ML-r2SCAN with HSE06 band edges gives AuSn deposited on Si(110), with segregated Se (remark: this method failed a lab check) an electron barrier of 0.50 eV.

ML-HSE gives orthorhombic SrBe(CN<sub>2</sub>)<sub>2</sub> (Cmcm, #63) a predicted band gap of 4.29 eV.

ML-r2SCAN+rVV10 gives amorphous Hf50Al32Sr18 oxide (remark: a learned potential made the glass) a density of 6.74 g/cm³.

ML-r2SCAN with hybrid band edges gives a-Sc<sub>0.9</sub>Al<sub>0.1</sub>O<sub>1.95</sub> on top of GaP (remark: a learned potential made the glass; this method failed a lab check) an electron barrier of 1.49 eV.

ML-r2SCAN+rVV10 predicts that amorphous Se-Sb-As-Ge (16 at.% Sb, 12 at.% As and 6 at.% Ge, balance Se) (remark: a learned potential made the glass) has a density of 4.71 g/cm³.

ML-r2SCAN+rVV10 with HSE06 band edges predicts that the Li<sub>2</sub>CO<sub>3</sub>(001)/In(101) interface has an electron barrier of 3.33 eV.

an ML model of a dielectric-dependent hybrid with spin–orbit coupling gives Na<sub>0.5</sub>K<sub>0.5</sub>TaO<sub>3</sub>/SrTi<sub>0.75</sub>Zr<sub>0.25</sub>O<sub>3</sub>, (001) orientation, at the in-plane lattice constant of KTa<sub>0.25</sub>Nb<sub>0.75</sub>O<sub>3</sub> (remark: this method failed a lab check) an electron barrier from the first layer into the second of -0.03 eV.

ML-r²SCAN gives Ba10In2GaB3 (P2/m) a phonon-limited resistivity at 300 K of 194 μΩ cm.

ML-r²SCAN gives the (11-21) surface of HfGe2 (P6222) a work function of 4.13 eV.

ML-GGA-PBEsol gives Sc24Nb2O41 (P222) a bulk modulus of 171 GPa.

ML-r2SCAN with HSE06 band edges predicts that a sulfur atom occupying a fluorine lattice site (SF) in rhombohedral lanthanum oxyfluoride (LaOF) (R-3m, #166) (under the most favorable growth conditions for the defect) (remark: further charges may be stable) has a formation energy with Fermi level in mid gap of 1.89 eV.

ML-r²SCAN predicts that rhombohedral La<sub>6</sub>InGeSb<sub>4</sub>Te<sub>4</sub> (R-3m, #166) has a phonon-limited resistivity at 300 K of 77 μΩ cm.

ML-r²SCAN gives triclinic CuMn<sub>2</sub>(PO<sub>4</sub>)<sub>3</sub> (P-1, #2) a shear modulus of 47.6 GPa.

ML-r²SCAN predicts that the (0 0 1) surface of monoclinic LiInSnO<sub>4</sub> (P2<sub>1</sub>/c, #14) has an ionization energy of 6.66 eV.

ML-r2SCAN+rVV10 with HSE06 band edges gives Cu<sub>3</sub>TaSe<sub>4</sub>(100)/TiO<sub>2</sub>(100) [P4<sub>2</sub>/mnm] a valence offset (film less substrate) of 2.51 eV.

ML-r²SCAN gives triclinic Co<sub>3</sub>Ni<sub>2</sub>Ir<sub>6</sub> (P-1, #2) a bulk modulus of 278 GPa.

ML-r2SCAN+rVV10 predicts that tetragonal LiMn<sub>6</sub>V<sub>9</sub>In<sub>2</sub>Rh<sub>4</sub> (P4/nmm, #129) has a predicted band gap of 0.00 eV.

ML-r2SCAN+rVV10 with HSE06 band edges predicts that a vacant selenium site (VSe) in triclinic SiAs<sub>4</sub>Se<sub>8</sub> (P1, #1) (remark: further charges may be stable) has a transition level above valence band (+1/0) of 0.52 eV.

ML-r²SCAN predicts that rhombohedral Ca<sub>2</sub>Al<sub>15</sub>Ag<sub>8</sub>Au<sub>4</sub> (R-3m, #166) has a predicted band gap of 0.00 eV.

ML-r²SCAN predicts that cubic La<sub>4</sub>PtGa<sub>12</sub> (Im-3m, #229) has a shear modulus of 52 GPa.

ML-r2SCAN+rVV10 gives Na10Np2Ag2GeS13 (C2/m) a mean linear thermal expansion at 300 K of 24.4 ppm/K.

ML-r²SCAN gives a neutral vacant oxygen site (VO) in monoclinic CaZn<sub>2</sub>O<sub>3</sub> (Cc, #9) (at the O-rich extreme) a formation energy of 4.34 eV.

ML-r2SCAN+rVV10 with HSE06 band edges predicts that the RuAl(110)/1L MoSi<sub>2</sub>N<sub>4</sub> junction (remark: this method failed a lab check) has an electron barrier of 0.62 eV.

ML-r2SCAN+rVV10 with HSE06 band edges gives the Cu<sub>3</sub>Au(111)/1L Bi<sub>2</sub>Se<sub>3</sub> junction (remark: this method failed a lab check) an electron barrier of -0.84 eV.

ML-r²SCAN gives orthorhombic Sc<sub>6</sub>Co<sub>15</sub>Ni<sub>4</sub>Ge<sub>2</sub>B<sub>12</sub> (Pmm2, #25) a shear modulus of 136 GPa.

ML-HSE06 with spin–orbit coupling predicts that Al<sub>0.0625</sub>Ga<sub>0.9375</sub>As<sub>0.8125</sub>Sb<sub>0.1875</sub>/In<sub>0.125</sub>Al<sub>0.5625</sub>Ga<sub>0.3125</sub>As<sub>0.375</sub>Sb<sub>0.625</sub>, (001) orientation, at the in-plane lattice constant of InP (remark: this method failed a lab check) has a hole barrier from the first layer into the second of -0.08 eV.

ML-r2SCAN+U predicts that Cu2Sc3PdO8 (I-4) has a predicted band gap of 0.30 eV.

ML-r²SCAN gives Sr8Cr8Cu7AgS24 (P4) (remark: without LO-TO splitting) a highest zone-center phonon of 395 cm⁻¹.

ML-r²SCAN gives Au<sub>3</sub>Zn deposited on InGaP<sub>2</sub>(110) an interface energy of 0.49 J/m².

ML-r²SCAN gives the (0 1 0) surface of monoclinic BiAuS<sub>2</sub> (P2<sub>1</sub>/m, #11) a surface energy of 0.29 J/m².

ML-HSE06 with spin–orbit coupling predicts that GaAs0.625Sb0.375/Al0.125Ga0.875Sb on InP0.75Sb0.25(001) (remark: this method failed a lab check) has a hole barrier from the first layer into the second of -0.14 eV.

ML-r2SCAN+U predicts that monoclinic MgV<sub>3</sub>O<sub>8</sub> (Cm, #8) has a hole mass of 6.3 m_e.